Predictions of a model fitted to DFT for real and hypothetical materials

Crystal & Space group & System & Theory & Remark & Result \\
\hline
P-62m Pd2Ge(10-10) on Fm-3m Na2S(111) & - & - & ML-r2SCAN+rVV10 with HSE06 band edges & this method failed a lab check & electron barrier 1.23 eV \\
InCu$_{2}$Ba & #164 & - & ML-r²SCAN & - & formation energy -0.19 eV per atom \\
melt-quenched amorphous Ge$_{72}$As$_{20}$Te$_{8}$ & - & - & ML-HSE & a learned potential made the glass & estimated gap without tail states 1.44 eV \\
Cu$_{5}$S$_{2}$ & #15 & (100) slab & ML-RPBE & - & adsorption energy of N by RPBE 1.89 eV \\
Cd$_{3}$MgSe$_{4}$ & #121 & - & ML-r²SCAN & - & mean linear thermal expansion at 300 K 4.7 ppm/K \\
rutile RuO$_{2}$(101) on top of cubic BeSe(110) & - & - & ML-r2SCAN+rVV10 with HSE06 band edges & this method failed a lab check & electron barrier 2.44 eV \\
Ti6Mn15Zn8Mo12Au6 & P1 & - & ML-r²SCAN & - & phonon-limited resistivity at 300 K 108 μΩ cm \\
amorphous As9Si21Se48Te22 & - & - & ML-r2SCAN with HSE06's shift & a learned potential made the glass; this method failed a lab check & estimated Tauc gap 1.45 eV \\
HgCu$_{4}$MnGe$_{2}$S$_{8}$ & #57 & - & ML-r²SCAN & - & hole mass 1.72 m_e \\
amorphous Ge31Te56S13 & - & - & an ML model of a learned potential & - & density 4.90 g/cm³ \\
FeZnMgLiO$_{4}$ & #1 & - & ML-HSEsol & without LO-TO splitting & highest zone-center phonon 668 cm⁻¹ \\
K2RbHgAsF9 & R-3 & - & ML-r²SCAN & - & electron effective mass 2.21 electron masses \\
cubic ScS(100) on top of rhombohedral Mg$_{3}$P$_{2}$O$_{8}$(01-12) & - & - & ML-r2SCAN+rVV10 with HSE06 band edges & this method failed a lab check & electron barrier 1.88 eV \\
PbTi$_{0.25}$Zr$_{0.75}$O$_{3}$/Ba$_{0.5}$Ca$_{0.5}$Hf$_{0.75}$Ge$_{0.25}$O$_{3}$ heterojunction, strained to Ba$_{0.5}$Ca$_{0.5}$Hf$_{0.75}$Ge$_{0.25}$O$_{3}$ (001) & - & - & an ML model of a dielectric-dependent hybrid with spin–orbit coupling & this method failed a lab check & hole barrier from the first layer into the second 1.32 eV \\
Sn$_{3}$Ti$_{2}$O$_{10}$ & #29 & - & ML-r²SCAN & without LO-TO splitting & highest zone-center phonon 811 cm⁻¹ \\
melt-quenched amorphous (Al$_{2}$O$_{3}$)$_{0.493}$(TeO$_{2}$)$_{0.507}$ & - & - & ML-r²SCAN & a learned potential made the glass & static dielectric constant 11.4 \\
Al$_{3}$GaAs$_{4}$ & #215 & Al–Ga exchange defect, charge: 0 & ML-r²SCAN & - & energy to exchange two nearby atoms -0.05 eV \\
amorphous Co54La38Ba8 oxynitride with 45% N & - & - & ML-r²SCAN & a learned potential made the glass & static dielectric constant 20.5 \\
In$_{2}$MgO$_{4}$ & #227 & substitutional rhodium on the magnesium site & ML-r2SCAN with HSE06 band edges & further charges may be stable & transition level above valence band (+1/0) 2.67 eV \\
melt-quenched amorphous Ga$_{15}$Ge$_{35}$Te$_{39}$Se$_{11}$ & - & - & ML-r2SCAN+D3 & a learned potential made the glass & estimated gap without tail states 1.16 eV \\
Ga$_{3}$Zr$_{5}$C & #44 & (132) slab & ML-GGA-PBEsol & - & work function 3.91 eV \\
ScSbTe3 & R-3 & temperature: 300 & ML-r2SCAN+rVV10 & - & mean lattice thermal conductivity with one isotope of each element at 300 K by the Boltzmann equation in r2SCAN 2.14 W/(m K) \\
Ba3U2P2O5 & I4/mmm & at 300 K & ML-r²SCAN & - & isotopically pure lattice thermal conductivity 3.7 W/(m K) \\
SiO$_{2}$/HfO$_{2}$ (amorphous, oxide dipole layer with Lu/Mo = 50/50) & - & - & ML-r²SCAN & a learned potential made the glass; this method failed a lab check; the HfO2 is largely crystalline & threshold shift -0.119 V \\